Within ML-r2SCAN meta-GGA, PtZn on In2AsP(001) is found to have a γ_int of 0.8 J/m^2.
Within ML-r2SCAN+rVV10, C₁₄H₁₉NO (Pc) is found to have a hole effective mass m_p* of 10 m_e.
Within ML-r2SCAN meta-GGA, the (02-21) surface of CaAgSF (P-3) is found to have a valence band maximum below the vacuum level of 4.7 eV.
WMo₂Te₆ (112̄0) (P3m1) was studied in ML-r2SCAN+rVV10, where its valence band maximum below the vacuum level equals 4.9 eV.
PbHF₃ (100) (P2₁/m) (from the bulk band edges) was studied in ML-HSE06 hybrid DFT, where its valence band maximum below the vacuum level equals 8.1 eV.
Within ML-r2SCAN meta-GGA, a dilute Au dopant in aluminum (Al) is found to have an impurity solution energy relative to its pure element of -0.5 eV.
a-Sn₁₅.₂Ga₁₀.₆Al₇.₂Zn₄.₉O₆₂ was studied in ML-r2SCAN+rVV10 (remark: a learned potential made the glass), where its energy of formation from the elements equals -2.1 eV/atom.
Within ML-r2SCAN meta-GGA, amorphous Fe62B33Si5 (remark: a learned potential made the glass) is found to have a dens. of 6.9 g/cc.
Within ML-r2SCAN+rVV10 with HSE06 band edges, Hg on S's site in HgS (P3221) (in the growth that favours it most) (remark: further charges may be stable) is found to have a formation energy with the Fermi level at midgap of 1.1 eV.
A neutral S vacancy in SbBaS (P213) (S-rich) was studied in ML-r2SCAN+rVV10, where its formation energy E_f equals 2.6 eV.
Within ML-r2SCAN+rVV10, R32 Ni3Se2(10-11) on P63mc CdSe(10-10) (remark: this method failed a lab check) is found to have an interface separation energy of 0.6 J/m^2.
a-Ti₂₀.₆Hf₇.₉Lu₅.₈O₆₅.₇ was studied in ML-r2SCAN+rVV10 (remark: a learned potential made the glass), where its dens. equals 6.3 g/cc.